Estimated by a model fitted to DFT

1. KBr(110)/InGaSb2(100) [zincblende (110)] junction: surrogate r2SCAN+rVV10 ideal work of separation (W_sep) 0.5 J/m^2